Task: estimate the ML-RPBE result for the (11-2) surface of Fe3AlSi5 [C2/c].
Answer: RPBE ΔE_ads(*H) -0.4 eV

Q: What does an ML model of the study of adsorption in HSE06+D4 (starting from r2SCAN's structures) give for the (010) face of SrNiSn₃ [Pmn2₁]?
A: The adsorption energy ΔE_H calculated with HSE06+D4 is -0.2 eV.

Task: estimate the ML-RPBE result for the (10-14) face of VBO₃ [R-3c].
Answer: RPBE ΔE_ads(*N) 1.3 eV

Task: estimate the ML-RPBE result for the (100) face of Ta₂FeO₆ [P4₂/mnm].
Answer: RPBE ΔE_ads(*H) 0.3 eV

Q: What does an ML model of the study of adsorption in HSE06+D4 (starting from r2SCAN+rVV10's structures) give for the (011) face of MoOsBe [Ima2]?
A: The adsorption energy ΔE_H calculated with HSE06+D4 is -1.2 eV.

Q: What does ML-r2SCAN meta-GGA give for the (0001) face of Dy₂FeIr₃ [P6₃/mmc]?
A: The E_ad of H using r²SCAN is -0.9 eV.

Task: estimate the ML model of the study of adsorption in HSE06 (starting from r2SCAN's structures) result for the (20-21) face of Cu₃Al [P-62m].
Answer: HSE06-calculated hydrogen adsorption energy ΔE_H -0.4 eV

Q: What does ML-RPBE give for the (001) face of Ni₆ScTe₂ [I4mm]?
A: The E_ads of CO (RPBE) is -0.5 eV.

Q: What does ML-RPBE give for the (100) face of ScHf₂Co₂ [P4/mbm]?
A: The E_ads of NH (RPBE) is -1.5 eV.

Task: estimate the ML-RPBE result for the (103) face of Mg₄NiRh₆As₆ [P4₂/mmc].
Answer: RPBE ΔE_ads(*Cl) -1.3 eV

Task: estimate the ML model of the study of adsorption in HSE06+D4 (starting from r2SCAN's structures) result for the (11-20) face of SrIr₂O₆ [R3].
Answer: adsorption energy ΔE_O calculated with HSE06+D4 1.5 eV

Task: estimate the ML-RPBE result for the (0001) surface of Mo2Ag2N [P63/mmc].
Answer: E_ads of CO (RPBE) -0.1 eV

Q: What does ML-RPBE give for the (231) face of Ta₂Sn₃Os₃O₁₆ [I4/m]?
A: The RPBE ΔE_ads(*O) is 0.8 eV.

Task: estimate the ML-RPBE result for the (11-20) face of Cu₂In₃Sn [R3m].
Answer: RPBE ΔE_ads(*H) 0.2 eV

Q: What does an ML model of the study of adsorption in HSE06+D4 (starting from r2SCAN's structures) give for the (201) face of Cr₃B₂ [P4/mbm]?
A: The adsorption energy ΔE_H calculated with HSE06+D4 is -1.0 eV.

Task: estimate the ML-RPBE result for the (100) face of LiRh₂Ga [P4/mmm].
Answer: E_ads of OH (RPBE) -0.5 eV